Estimated by a model fitted to DFT

surrogate r2SCAN+rVV10 run on R-3m RbDyS2(0001) deposited on I-42d AgInS2(101) finished: work per unit area to separate the interface into two free surfaces = 0.3 J/m2
surrogate r2SCAN+rVV10 run on I4_1/a AgTcO4(112) deposited on P6_3mc CdS(11-20) finished: work per unit area to separate the interface into two free surfaces = 0.7 J/m2
surrogate r2SCAN+rVV10 run on I4/mmm SrGa4(112) on Fm-3m Ir2P(100) finished: work per unit area to separate the interface into two free surfaces = 3.9 J/m2
surrogate r2SCAN+rVV10 run on P41212 TeO2(100) on R-3m RbDyO2(10-14) finished: work per unit area to separate the interface into two free surfaces = 1 J/m2
surrogate r2SCAN+rVV10 run on orthorhombic perovskite-structured CaZrO3(001) with an Ir(111) overlayer (remark: this method failed a lab check: a work of adhesion's change between two substrates) finished: reversible work per unit area to separate the interface into two free surfaces = 1.5 J/m2
surrogate r2SCAN+rVV10 run on C2/m CoGe(110) deposited on Fddd TiGe2(111) finished: work per unit area to separate the interface into two free surfaces = 2.9 J/m2
surrogate r2SCAN+rVV10 run on P6_3/mmc NiSb(0001) deposited on Fm-3m Co2MnSi(111) finished: work per unit area to separate the interface into two free surfaces = 4.9 J/m2
surrogate r2SCAN+rVV10 run on P42/mnm GeO2(100) on Pm-3m RbCaF3(100) finished: work per unit area to separate the interface into two free surfaces = 0.7 J/m2
surrogate r2SCAN+rVV10 run on TiO2(110) (rutile type) with a Pb(001) overlayer (remark: this method failed a lab check: a work of adhesion's change between two substrates) finished: reversible work per unit area to separate the interface into two free surfaces = 0.7 J/m2
surrogate r2SCAN+rVV10 run on Pm-3m SrMg(110) deposited on Fm-3m ScS(100) finished: work per unit area to separate the interface into two free surfaces = 0.8 J/m2
surrogate r2SCAN+rVV10 run on Fm-3m Li2S(111) on P-3m1 SrMg2N2(0001) finished: work per unit area to separate the interface into two free surfaces = 0.6 J/m2
surrogate r2SCAN+rVV10 run on P21/m HfTe3(001) on R-3m LiRhO2(10-14) (remark: this method failed a lab check: work of separation) finished: work per unit area to separate the interface into two free surfaces = 1.2 J/m2
surrogate r2SCAN+rVV10 run on Fd-3m MgIn2S4(100) deposited on I4/mmm SrO2(001) finished: work per unit area to separate the interface into two free surfaces = 0.3 J/m2
surrogate r2SCAN+rVV10 run on Pm-3m ZrRh3(100) deposited on R-3c LaAlO3(01-12) (remark: this method failed a lab check: work of separation) finished: work per unit area to separate the interface into two free surfaces = 1.8 J/m2
surrogate r2SCAN+rVV10 run on P6_3/mmc Cd(0001) deposited on P6_322 BaAl2O4(0001) (remark: this method failed a lab check: work of separation) finished: work per unit area to separate the interface into two free surfaces = 0.7 J/m2
surrogate r2SCAN+rVV10 run on Cmcm YSi(010) on P4/nmm PbClF(001) (remark: this method failed a lab check: work of separation) finished: work per unit area to separate the interface into two free surfaces = 0.9 J/m2
surrogate r2SCAN+rVV10 run on Fm-3m Rb2O(111) on P212121 BaSiO3(001) finished: work per unit area to separate the interface into two free surfaces = 0.5 J/m2
surrogate r2SCAN+rVV10 run on Cmcm ZrTe5(010) on R-3m Bi2Se3(0001) (remark: this method failed a lab check: work of separation) finished: work per unit area to separate the interface into two free surfaces = 0.2 J/m2
surrogate r2SCAN+rVV10 run on Pnma Ir2Si(100) deposited on P-3m1 Sm2O2S(01-11) (remark: this method failed a lab check: work of separation) finished: work per unit area to separate the interface into two free surfaces = 1.9 J/m2
surrogate r2SCAN+rVV10 run on P6/mmm HfB2(10-11) deposited on P-42_1m BaTe3(100) (remark: this method failed a lab check: work of separation) finished: work per unit area to separate the interface into two free surfaces = 1.8 J/m2
surrogate r2SCAN+rVV10 run on Pm-3m YPd3(100) deposited on P6_3/mmc LaSeF(10-14) (remark: this method failed a lab check: work of separation) finished: work per unit area to separate the interface into two free surfaces = 1.7 J/m2
surrogate r2SCAN+rVV10 run on MnP-structured NiSi(210) with a Na(110) overlayer (remark: this method has passed no lab check, and failed one on pairs that react) finished: reversible work per unit area to separate the interface into two free surfaces = 1.7 J/m2
surrogate r2SCAN+rVV10 run on Pm-3m SrMg(111) deposited on Fm-3m LaP(100) (remark: this method failed a lab check: work of separation) finished: work per unit area to separate the interface into two free surfaces = 1.1 J/m2
surrogate r2SCAN+rVV10 run on M′-fergusonite-structured YTaO4(010) with a Pb(001) overlayer (remark: this method failed a lab check: a work of adhesion's change between two substrates) finished: reversible work per unit area to separate the interface into two free surfaces = 0.4 J/m2
surrogate r2SCAN+rVV10 run on fluorite-structured BaF2(111) with a Zn(0001) overlayer (remark: this method failed a lab check: a work of adhesion's change between two substrates) finished: reversible work per unit area to separate the interface into two free surfaces = 0.4 J/m2
surrogate r2SCAN+rVV10 run on Pnnm InS(100) deposited on P4/nmm TmOI(001) finished: work per unit area to separate the interface into two free surfaces = 0.2 J/m2
surrogate r2SCAN+rVV10 run on Pm-3n V3Sb(110) deposited on Fm-3m HfN(100) finished: work per unit area to separate the interface into two free surfaces = 4.2 J/m2
surrogate r2SCAN+rVV10 run on Fd-3m C(111) deposited on Pnma Ca3SiO(001) finished: work per unit area to separate the interface into two free surfaces = 1.8 J/m2
surrogate r2SCAN+rVV10 run on Im-3m Mo(100) deposited on Fm-3m Li2O(111) (remark: this method failed a lab check: work of separation) finished: work per unit area to separate the interface into two free surfaces = 1 J/m2
surrogate r2SCAN+rVV10 run on Cu(001) on TiSi2(001) (C54 structure) (remark: this method has passed no lab check, and failed one on pairs that react) finished: reversible work per unit area to separate the interface into two free surfaces = 3.2 J/m2
surrogate r2SCAN+rVV10 run on Cmcm TiSi2(010) deposited on Fm-3m LaH2(111) finished: work per unit area to separate the interface into two free surfaces = 2.4 J/m2
surrogate r2SCAN+rVV10 run on P21/c Ba3As14(010) on R-3m RbHoSe2(10-11) finished: work per unit area to separate the interface into two free surfaces = 0.5 J/m2